Surrogate-model predictions

Crystal; Symmetry; Case; Method; Result
fluorite CaF2; -; boron-tellurium pair (BCa–TeF); ML-predicted HSE06; binding energy of the complex for B_Ca^+ + Te_F^- ⇌ (B_Ca-Te_F)^0 (positive = bound) 2.89 eV
alpha-Al2O3; -; carbon-nitrogen pair (C_O–N_i); ML-HSE06; binding energy of the complex for C_O^0 + N_i^0 ⇌ (C_O-N_i)^0 (positive = bound) 2.72 eV
B4 ZnO; -; gallium-titanium pair (GaZn–TiZn); ML-estimated HSE06; binding energy of the complex for Ga_Zn^+ + Ti_Zn^2+ ⇌ (Ga_Zn-Ti_Zn)^3+ (positive = bound) -0.91 eV
wurtzite AlN; P63mc; beryllium-chlorine pair (BeAl–ClN); ML-HSE06; binding energy of the complex for Be_Al^- + Cl_N^2+ ⇌ (Be_Al-Cl_N)^+ (positive = bound) 2.26 eV
Hf1 O4 Zr1; Pc; lutetium-nitrogen pair (Lu_Hf–N_i), modeled as an ordered alloy; ML-estimated HSE06; binding energy of the complex for Fermi level at the host's own trapped hole's level (positive = bound) -0.15 eV
C; Fd-3m; Ba on C's site next to Mg on C's site; ML-estimated HSE06; binding energy of the complex for Ba_C^+ + Mg_C^0 ⇌ (Ba_C-Mg_C)^+ (positive = bound) 8.06 eV
wurtzite GaN; P63mc; Ca on Ga's site next to interstitial vanadium (V, which isn't a vacancy); ML-predicted HSE06; binding energy of the complex for Ca_Ga^- + vanadium_i^+ ⇌ (Ca_Ga-vanadium_i)^0 (positive = bound) 0.93 eV
bixbyite Sc2O3; -; tin-vacancy pair (SnSc–VO); estimated HSE06; binding energy of the complex for Sn_Sc^- + V_O^+ ⇌ (Sn_Sc-V_O)^0 (positive = bound) 1.38 eV
anatase TiO2; I41/amd; Zn on Ti's site next to Zn on Ti's site; surrogate HSE06; binding energy of the complex for Zn_Ti^0 + Zn_Ti^+ ⇌ (Zn_Ti-Zn_Ti)^+ (positive = bound) 0.85 eV
monoclinic ZrO2; P21/c; Fe on Zr's site next to Zn on Zr's site; ML-estimated HSE06; binding energy of the complex for Fermi level at the host's own trapped hole's level (positive = bound) 0.21 eV
monoclinic HfO2; P21/c; Ti on Hf's site next to interstitial Cu; surrogate HSE06; binding energy of the complex for neutral pair from neutral constituents (positive = bound) 2.06 eV
diamond cubic Si; -; silver-manganese pair (Ag_Si–Mn_i); ML-HSE06; binding energy of the complex for EF at the VBM (positive = bound) 0.92 eV